crystal, symmetry, functional, remark, result
monoclinic ZrS3(001) on tetragonal RuIn3(001), -, ML-r²SCAN+rVV10, this method failed a lab check, work per unit area to separate the interface into two free surfaces 0.82 J/m2
SrYPuO6, P-31c, ML-r²SCAN, -, hole eff. mass 4.3 m_e
FePd2Rh2 (211), P4/m, ML-r²SCAN, -, surface energy per unit area 1.93 J/m2
amorphous Ni51Si42B7 oxynitride with 34% N, -, ML-r²SCAN with HSE06's shift, a learned potential made the glass; this method failed a lab check, predicted optical gap E_opt from Tauc extrapolation 3.83 eV
FeMoCl6, P-31c, ML-r²SCAN+U, without LO-TO splitting, highest Γ-point phonon frequency 342 cm^-1
Sr8Al8InGa7Se32, P-1, ML-r²SCAN+rVV10, -, shear modulus G 20.2 GPa
As2S3 (40-1), C2/m, ML-r²SCAN+rVV10, -, surface energy per unit area 0.21 J/m2
MgGaSiAs3, P-1, ML-r²SCAN+rVV10, -, predicted bandgap 1.04 eV